formula & symmetry & functional & reflectivity for light of wavelength 550 nm [%] \\
\hline
CoPt$_{5}$Ga$_{4}$ & P4/mmm & ML-r²SCAN & 53 \\
V4Nb2Mo5 & P3m1 & ML-r²SCAN & 60 \\